# Properties predicted by machine learning for possibly hypothetical materials (not first-principles results)

- non-crystalline Ag19Sc47Se34: ML-r²SCAN+rVV10 (remark: a learned potential made the glass) formation energy E_f -1.00 eV atom⁻¹
- a-B7Fe67Si26: ML-r²SCAN (remark: a learned potential made the glass) formation energy E_f -0.07 eV atom⁻¹
- amorphous Al56Hf22Ti22 oxide: ML-r²SCAN+rVV10 (remark: a learned potential made the glass) formation energy E_f -3.37 eV atom⁻¹
- non-crystalline C0.78H0.22 (ρ = 3.081 g/cm³): ML-r²SCAN+rVV10 (remark: a learned potential made the glass) formation energy E_f 0.46 eV atom⁻¹
- non-crystalline Te0.78Al0.17Ti0.05O1.915: ML-r²SCAN+rVV10 (remark: a learned potential made the glass) formation energy E_f -1.49 eV atom⁻¹
- amorphous Si62Ni38 oxide: ML-r²SCAN+rVV10 (remark: a learned potential made the glass) formation energy E_f -2.62 eV atom⁻¹
- amorphous Ga93Ge4Mg3 oxide: ML-r²SCAN+rVV10 (remark: a learned potential made the glass) formation energy E_f -2.02 eV atom⁻¹
- amorphous Si46Hf33Al21 oxide: ML-r²SCAN+rVV10 (remark: a learned potential made the glass) formation energy E_f -3.23 eV atom⁻¹